Predictions of a model fitted to DFT for known or invented materials (not first-principles results).

SrAlH₅ (space group Pnma), interstitial aluminum (Alᵢ) by ML-hybrid DFT (HSE06) (remark: further charges may be stable) => ε(0/-) − Ev 3.3 eV